Rough figures, taken from calculations and perturbed at random.

When an interstitial sodium impurity at the film-substrate interface of Si0.75Ge0.25 on Si(110) (1.19×10¹⁴ per cm²) (remark: the alloy is an ordered stand-in) is treated with approximate hybrid DFT (HSE06), the E_seg (from bulk Si) is about -0.2 eV.
For Pb incorporated on Ge or Si sites at the boundary between the Si0.5Ge0.5 layer and the underlying Si(110) (1.19×10¹⁴ per cm²) (remark: the alloy is an ordered stand-in), we find the approximate DFT (r2SCAN) E_seg (from bulk Si) to be 0.02 eV.
Based on approximate DFT (r2SCAN), the E_seg (from bulk Ge) for Be in place of Ge or Si at the interface of Ge on Si(001) (1.69×10¹⁴ per cm²) is estimated at about 0.28 eV.
With the approximate hybrid DFT (HSE06) functional, the E_seg (relative to bulk InP) for Mn in place of Al or In at the interface of In0.5Al0.5As on InP(001) (1.43×10¹⁴ per cm²) works out to 0.04 eV.
For the E_seg (from bulk Ge) of interstitial lithium at the interface of germanium grown on (001)-oriented Si0.25Ge0.75 (1.59×10¹⁴ per cm²) (remark: the alloy is an ordered stand-in), approximate DFT (r2SCAN) yields -0.05 eV.
The approximate hybrid DFT (HSE06) prediction for the E_seg (relative to bulk Al0.25Ga0.75As) of a substitutional Sc impurity (Al or Ga site) at the Al0.25Ga0.75As/GaAs(001) interface (1.56×10¹⁴ per cm²) is 0.0 eV.
Checked the approximate DFT (r2SCAN) E_seg (from bulk Si) for the Si/Si0.75Ge0.25(001) heterostructure with Sb replacing an interfacial Ge or Si atom (1.66×10¹⁴ per cm²) (remark: the alloy is an ordered stand-in) and got about 0.02 eV.
The approximate DFT (r2SCAN) number for the E_seg (relative to bulk In0.5Ga0.5As) of substitutional Te on the As site at the In0.5Al0.5As/In0.5Ga0.5As(001) interface (0.72×10¹⁴ per cm²) is about 0.04 eV.
Approximate DFT (r2SCAN) E_seg (relative to bulk GaSb) for S in place of Sb at the interface of InAs on GaSb(001) (1.33×10¹⁴ per cm²): -0.30 eV.
For Mg incorporated on Ge or Si sites at the boundary between the Si0.5Ge0.5 layer and the underlying Si(110) (1.19×10¹⁴ per cm²) (remark: another sort of site lies lower; the alloy is an ordered stand-in), the approximate hybrid DFT (HSE06) E_seg (relative to bulk Si0.5Ge0.5) is about 0.0 eV.
Evaluating the E_seg (relative to bulk Si0.5Ge0.5) for an interstitial oxygen impurity at the film-substrate interface of Si0.5Ge0.5 on Si(110) (1.19×10¹⁴ per cm²) (remark: the alloy is an ordered stand-in) with approximate DFT (r2SCAN) gives about 0.03 eV.
The approximate DFT (r2SCAN) prediction for the E_seg (relative to bulk In0.5Ga0.5As) of a substitutional N impurity (As or P site) at the In0.5Ga0.5As/InP(001) interface (1.43×10¹⁴ per cm²) is about -0.05 eV.
At the approximate DFT (r2SCAN) level, the E_seg (relative to bulk Si0.75Ge0.25) for Zn incorporated on Ge or Si sites at the boundary between the Si0.75Ge0.25 layer and the underlying Si(110) (1.19×10¹⁴ per cm²) (remark: the alloy is an ordered stand-in) is about 0.09 eV.
Based on approximate DFT (r2SCAN), the E_seg (relative to bulk InP) for a substitutional Mg impurity (Ga or In site) at the In0.5Ga0.5As/InP(001) interface (0.72×10¹⁴ per cm²) is estimated at -0.10 eV.
